Estimates, from a fitted model

For each compound: ML-estimated bulk modulus K [GPa]; ML-estimated hardness [GPa]; ML-estimated Debye temperature [kelvin]; ML-estimated formation enthalpy [eV/at.]
Li$_{15}$Ge$_4$ 28.8 2.37 420 -0.34
AuRh 207 1.17 250 0.12
Gd$_6$Ta$_2$AlB$_{15}$C 172 13.9 530 -0.64
RbPrO$_2$ 75 3.94 320 -2.9
FeNi$_2$Sb 145 2.70 240 -0.17
CsLiCrO4 23.8 2.31 250 -2.1
AsCl$_5$ 7.6 0.64 150 -0.59
K9Sb5S15 16.4 0.87 180 -0.9
Zr3N2O3 189 14.3 550 -2.9
HfSn$_3$ 84 1.67 220 -0.32
Cl$_5$N$_8$ 7.1 0.65 170 0.40
YbRu 116 2.03 210 -0.29
Nb$_3$AlSiS$_4$ 112 5.4 410 -1.1
Sr2GdH7 47.3 2.91 370 -0.62
Cd$_4$Nb$_2$O$_9$ (P$\bar{3}$c1) 141 5.4 360 -2.1
Sn(Cr3S4)2 72 4.57 340 -0.8